formula  symmetry  functional  result
AlCuS4Sb  Imma  ML-r²SCAN  absorptive part of the interband relative permittivity at 1.25 eV 1.98
LaIO4  P4/mmm  ML-r²SCAN  effective mass of electrons in the (001) plane 0.59 m_e
Ca4Cl9Fr3H7Na5  Pm-3m  ML-r²SCAN  predicted SOC-corrected band gap 4.42 eV
In2MnRuTi6  P6_3/mcm  ML-r²SCAN  minimum plasma frequency 1.58 eV